Machine-learning estimates, not calculations

Hf on Si's site next to interstitial vanadium (V, which isn't a vacancy) in alpha-quartz SiO2 (P3221) was studied in ML-estimated HSE, where its association energy ((Hf<sub>Si</sub>-vanadium<sub>i</sub>)<sup>-</sup> formed from Hf<sub>Si</sub><sup>0</sup> + vanadium<sub>i</sub><sup>-</sup>, positive = bound) equals 1.02 eV.
The +1 state of diffusing Cl interstitials in bixbyite Y2O3 was studied in ML-predicted r2SCAN, where its rate-limiting migration barrier equals 1.58 eV.
Interstitial Pt atoms [+2] in bulk hexagonal BN was studied in ML-estimated HSE06, where its rate-limiting migration barrier equals 0.61 eV.
Within ML-HSE06, Mo on Hf's site next to Sr on Hf's site in monoclinic HfO2 is found to have a reaction energy gain for Mo_Hf(+2) + Sr_Hf(0) → Mo_Hf–Sr_Hf(+2) of 0.23 eV.
Interstitial As in charge state +1 in ZrSiO4 (I41/amd) (zircon-type) was studied in estimated HSE06, where its migration energy equals 0.58 eV.
Interstitial Fe atoms in the +2 charge state in Hf0.5Zr0.5O2 in hafnia's polar orthorhombic form, with Hf and Zr in alternate (001) planes was studied in ML-estimated r2SCAN, where its hopping barrier for long-range diffusion equals 2.45 eV.
Ga substituting for Ce as a nearest neighbour of the N interstitial in ceria (CeO2) (Fm-3m) was studied in ML-HSE06, where its energy released by the reaction Ga_Ce(-1) + N_i(+1) → Ga_Ce–N_i(0) equals 1.25 eV.
A complex of substitutional Ca on the Ga sublattice and a V_Ga vacancy in monoclinic Ga2O3 was studied in ML-HSE06, where its energy released by the reaction Ca_Ga(+1) + v_Ga(+1) → Ca_Ga–v_Ga(+2) equals 1.71 eV.
Within ML-predicted HSE06, a complex of Cu occupying one Ga site and Li on the Ga sublattice at nearest-neighbour separation in wurtzite GaN is found to have a binding energy for Cu_Ga(-1) + Li_Ga(-2) → Cu_Ga–Li_Ga(-3) of -0.55 eV.
Within ML-estimated HSE06, the Hf_Zn-O_i complex in zinc-blende ZnSe is found to have a pair binding energy (Hf_Zn(+1) + O_i(0) → Hf_Zn–O_i(+1)) of 0.35 eV.
Within ML-predicted HSE06, a complex of hafnium replacing a zinc atom and a Zn_i interstitial in wurtzite ZnO is found to have an equilibrium binding energy at the valence band's top of -1.75 eV.
Within ML-HSE06 hybrid DFT, the complex formed by an O atom occupying a S lattice site and the vanadium interstitial in 2H-WS2 is found to have an E_bind (O_S (q = 0) + vanadium_i (q = +2) → (O_S–vanadium_i) (q = +2), energy cost of separating the pair) of 0.13 eV.
Within ML-HSE06, the first-neighbour pair formed by substitutional O on the P site and Ti substituting for In in zinc-blende InP is found to have a binding energy (Fermi level at the conduction band's bottom) of 0.61 eV.
Within ML-estimated r2SCAN, Si-site Zn with an adjacent Si vacancy in CoSi2 (Fm-3m) (fluorite-type) is found to have a migration barrier of 1.79 eV.
An O atom at an interstitial site beside Si on the As site in zinc-blende GaAs was studied in ML-predicted HSE06, where its neutral-state association energy equals 0.37 eV.
Within estimated r2SCAN, the P_Ti-V_Ti pair in TiSi2 (Fddd) (C54) is found to have a migration barrier of 3.48 eV.